Co$_3$Ge$_5$Ti$_2$ (space group Pnnm); ML-DFT (r2SCAN); direction-averaged coefficient of linear thermal expansion (CLTE) at 300 K 11 ×10⁻⁶ K⁻¹
MoPdPt$_{10}$Ru$_2$Sb$_4$ (space group Fm-3m); ML-r2SCAN, quasi-harmonic to first order; r2SCAN-calculated average linear thermal expansivity at T = 300 K 10 ×10⁻⁶ K⁻¹
AsCuGaS (space group R3m); ML-r2SCAN+rVV10, quasi-harmonic to first order; r2SCAN-calculated average linear thermal expansivity at T = 300 K 7 ×10⁻⁶ K⁻¹
cesium metagermanate (Cs$_2$GeO$_3$) (space group P2$_1$/c); ML-r2SCAN, quasi-harmonic to first order; r2SCAN-calculated average linear thermal expansivity at T = 300 K 22 ×10⁻⁶ K⁻¹
BaCdGaO$_6$Ta (space group F-43m); ML-r2SCAN, quasi-harmonic to first order; r2SCAN-calculated average linear thermal expansivity at T = 300 K 9 ×10⁻⁶ K⁻¹
Co$_3$In$_7$ (space group Im-3m); ML-DFT (r2SCAN); direction-averaged coefficient of linear thermal expansion (CLTE) at 300 K 16 ×10⁻⁶ K⁻¹
GaO$_6$Y$_3$ (space group Cmc2$_1$); ML-DFT (r2SCAN); direction-averaged coefficient of linear thermal expansion (CLTE) at 300 K 8 ×10⁻⁶ K⁻¹
Ni$_5$O$_7$ (space group C2/m); ML-r2SCAN, quasi-harmonic to first order; r2SCAN-calculated average linear thermal expansivity at T = 300 K 7 ×10⁻⁶ K⁻¹